In place of calculations or measurements, all entries below give a machine-learned model's estimate of what the named method would yield. Some random noise has been added.

Based on ML-estimated HSE, the association energy for neutral defects (> 0 is attractive) for a zinc substitutional on germanium adjacent to a phosphorus substitutional on oxygen (Zn(Ge)–P(O)) in tetragonal germanium dioxide is estimated at 4.2 eV.
For the Al_Ge–Zn_i pair in α-quartz germanium(IV) oxide (P3121), we find the ML-estimated HSE binding energy (positive if they attract) (between neutral defects) to be 5.0 eV.
Our ML-estimated HSE estimate of the complex binding energy (sum of the two neutral formation energies minus that of the neutral pair) for ML WS2 with one W atom adsorbed on the sheet sitting right next to a single Zr atom replacing W is 2.19 eV.
The ML-estimated HSE data give the binding energy of the complex for neutral defects (energy cost of separating the pair) for an interstitial manganese atom paired with an interstitial sodium atom (Mn$_{i}$–Na$_{i}$) in rutile stannic oxide as about 0.4 eV.
